Machine-learning estimates, not calculations

Q: What does ML-predicted hybrid DFT (HSE06) give for interstitial Cu next to interstitial N in monoclinic HfO2 in P21/c?
A: The E_bind ((Cu_i–N_i)^{+4} from Cu_i^{+2} + N_i^{+2}, > 0 is attractive) is -0.54 eV.